Compound & Space group & System & Method & Result \\
\hline
La4IrSi3 & Pmm2 & - & ML-r2SCAN meta-GGA & bare conduction-electron plasma energy E_p 2.5 eV \\
orthorhombic ZrNiIn & Pmma & - & ML-r2SCAN meta-GGA & binding energy per atom relative to free atoms (SOC included) 4.6 eV/atom \\
monoclinic La3RhAu2 & C2/m & - & ML-r2SCAN meta-GGA & reflectivity for light of wavelength 550 nm 52 % \\
tetragonal TaNb4V & P4/mmm & - & ML-r2SCAN meta-GGA & θ_Debye 262 K \\
Rb2Pu4KrF16 & Pm & at 300 K & ML-r2SCAN meta-GGA & median mean free path of heat-carrying phonons 11 nm \\
trigonal MgCoO2 & P3121 & - & ML-HSE06 hybrid DFT & clamped-ion polarisability 4.5 Å³ per formula unit \\
AgCuAl2Te2Se2 & C2 & - & ML-r2SCAN+rVV10 & vibrational free energy F_vib at T = 298 K -34 meV per atom \\